This document contains no calculations or measurements, only machine-learned estimates of what each named method would give. Some random noise has been added.

According to surrogate HSE06, the neutral-pair binding energy (positive when the pair is more stable than its separate neutral parts) for a defect pair in SiGe, ordered as zinc blende (the real alloy is random) with one Co atom in place of a host Si atom next to the Ca_Si substitutional defect equals about 1.1 eV.
The surrogate r2SCAN prediction for the impurity-modified work of separation of CuZn(110) on rock salt-type MgO(110) with N at 0.58 monolayer coverage trapped beneath the film (remark: not checked against measurements) is about 0.9 J/m2.
The surrogate r2SCAN prediction for the solute segregation energy (energy with the dopant at its preferred interface site less that with it in the semiconductor) of a substitutional Sn atom at the interface that Si(110) forms with HfGe (FeB type) (remark: an idealized interface) is -0.50 eV.
In the surrogate HSE06 description of Ge occupying one Si site and Te on the Si sublattice side by side in Si, the neutral complex binding energy is about 0.9 eV.
For a system consisting of Ge with an interstitial N atom sitting right next to Mo occupying one Ge site (remark: all defects neutral), the surrogate HSE06 pair binding energy is 2.72 eV.
